To the reader: each result here is what a machine-learned model estimates the named functional would give, not a calculation or measurement. Some random noise has been added.

The interface segregation energy (lowest-energy interface site minus semiconductor bulk site) that ML-predicted r2SCAN assigns to the Co interstitial at the interface of LaGe on Si(001) (remark: an idealized interface) is -1.8 eV.
In the ML-predicted r2SCAN description of Zn substituting for Ge at the interface of Yb3Ge5 on Ge(111) (remark: an idealized interface), the segregation energy (energy change on moving the dopant from inside the semiconductor to its most stable interface site) is about -0.28 eV.
At the ML-predicted r2SCAN level, the energy of segregation (dopant at the optimal interface site minus dopant in the semiconductor) for the Mn interstitial at the buried interface of HfIr3-covered Si(001) (remark: an idealized interface) is -3.5 eV.
ML-predicted r2SCAN puts the minimum segregation energy (interface minus semiconductor interior, at the most favourable site) for the Ga_Si substitutional defect located at the Si(111)/V3Pt boundary (remark: an idealized interface) at -1.01 eV.
The short answer is that the ML-predicted r2SCAN best-site segregation energy for interstitial Ag where TiPt3 (relaxed from COD 1539263) meets Si(110) (remark: an idealized interface) is -2.2 eV.
For the interfacial segregation energy of an extra vanadium atom between lattice sites at the junction of Nb3Rh (relaxed from COD 1538197) and Si(110) (remark: an idealized interface), ML-predicted r2SCAN yields -2.2 eV.
Going by ML-predicted r2SCAN, the dopant segregation energy for N on the Si sublattice at the plane of contact between Y and Si(110) (remark: an idealized interface) should be -2.47 eV.
ML-predicted r2SCAN | Pt2Ge (Fe2P type) on Si(001) with As on the Si sublattice at the interface (remark: an idealized interface) | segregation energy (energy change on moving the dopant from inside the semiconductor to its most stable interface site) | -0.8 eV
